Predictions of a model fitted to DFT for known or invented materials (not simulated directly):

Within ML-r2SCAN, SnMo2O8 (P-3m1, No. 164) is found to have an εs of 7.2.

Within ML-HSE06, Sr4Hf3TiO12 (P-1, No. 2) is found to have a predicted bandgap of 4.38 eV.

Within ML-r2SCAN, Rb3V5S14 (C222, No. 21) is found to have an εs of 8.7.

Within an ML model of the study of adsorption in HSE06+D4 (starting from r²SCAN's structures), the (101) facet of AgAsSe (Pnma, No. 62) is found to have a CO adsorption energy (HSE06+D4) of -0.46 eV.

Within ML-r²SCAN+rVV10, non-crystalline W0.43Sr0.3Ca0.27Ox (remark: a learned potential made the glass) is found to have a density (d) of 5.26 g/cm³.

MgAgIn2 (Cmcm, No. 63) was studied in ML-PBEsol with spin–orbit coupling, where its bulk resistivity at room temperature equals 12.1 μΩ cm.

Within ML-r²SCAN+rVV10 with HSE06 band edges, the Se_Hg defect in HgRh2Se4 (Fd-3m, No. 227) (under the most favorable growth conditions for the defect) (remark: further charges may be stable) is found to have a formation energy with the Fermi level at midgap of 1.32 eV.

The (10-11) facet of Sc2Fe3Pt (P63/mmc, No. 194) was studied in ML-r2SCAN, where its workfunction equals 3.31 eV.

Within ML-r2SCAN, La2Au3ZnAl4 (P-4m2, No. 115) is found to have an enthalpy of formation of -0.76 eV per atom.

Within ML-HSE06, the V_Ag defect in BaScAgTe3 (Cmcm, No. 63) (remark: further charges may be stable) is found to have an acceptor level (1−/0) above Ev of 0.00 eV.

The (100) facet of KAgNiF6 (F-43m, No. 216) was studied in an ML model of the study of adsorption in HSE06+D4 (starting from r²SCAN's structures), where its E_ads(H) from HSE06+D4 equals -2.12 eV.

Within ML-r2SCAN, YGaV2O8 (I-4m2, No. 119) is found to have a high-frequency dielectric constant ε∞ of 4.35.

Within ML-r2SCAN, Ga2Ni2Sn6PdPt (P21/m, No. 11) is found to have a bulk resistivity at room temperature of 16.9 μΩ cm.

K2SrNpS4 (P2/m, No. 10) was studied in ML-r²SCAN+rVV10, where its incompressibility equals 40.6 GPa.

amorphous Co67B20Hf8Ti5 was studied in ML-r2SCAN (remark: a learned potential made the glass; the modulus is about 15% above a fully relaxed glass's), where its Young's modulus of elasticity equals 176 GPa.

The (013) facet of Ba2Sr3Pd (Immm, No. 71) was studied in ML-r2SCAN, where its surface energy equals 0.35 J/m².

Within ML-r2SCAN, amorphous Zr54Mo46 (remark: a learned potential made the glass) is found to have a density (d) of 7.86 g/cm³.

Within ML-r²SCAN+rVV10 with HSE06 band edges, the Nb_W defect in WMoSe2S2 (P-6m2, No. 187) (remark: further charges may be stable) is found to have an acceptor level (1−/0) above Ev of 0.06 eV.

Within ML-r²SCAN+rVV10, a neutral Ge vacancy in Ge6Sb3As (Pm) (Ge-rich) is found to have an energy of formation of 1.19 eV.

Cs2SiSe3 (Cmcm, No. 63) was studied in ML-r²SCAN+rVV10 (remark: without LO-TO splitting), where its highest optical phonon frequency at Γ equals 469 1/cm.

Within ML-r²SCAN on a learned potential's paths, vacancy-mediated aluminum self-diffusion in AlTeS2 (R-3m, No. 166) (path: the easiest) is found to have a migration barrier of 1.12 eV.

Within ML-r2SCAN, amorphous Zn71Al16Sn9Si4 oxide (remark: a learned potential made the glass) is found to have a static dielectric constant ε0 of 11.8.

Within ML-r2SCAN, the (20-21) facet of Ta3Tc2CoSi2B (P-62m, No. 189) is found to have a surface energy of 2.78 J/m².

Y on Ca's site in CaLaAgTe3 (P21/m) was studied in ML-HSE06 (remark: further charges may be stable), where its donor level (0/1+) above Ev equals 1.20 eV.